{"formula": "LuAu3O6", "sg": "C2/m", "xc": "ML-r²SCAN", "G-modulus [GPa]": 37.5}
{"formula": "cubic VCr4CuS8", "sg": "F-43m", "xc": "ML-r²SCAN", "G-modulus [GPa]": 43.0}